ML estimates for real and hypothetical materials (not calculations).

When the (20-21) surface of Cs2MnH9 [P63/mmc] is calculated with ML-r2SCAN, the valence band maximum below the vacuum level is 5.29 eV.
We ran ML-r²SCAN+rVV10 on the (001) face of BaSrCaWO$_6$ [No. 8] and found that its valence band maximum below the vacuum level is 4.21 eV.
When the (110) face of Ca$_3$MgON$_2$ [No. 123] is calculated with ML-r2SCAN, the valence band maximum below the vacuum level is 2.94 eV.
We ran ML-r2SCAN on the (100) surface of Mg5O6 [C2/m] and found that its valence band maximum below the vacuum level is 5.46 eV.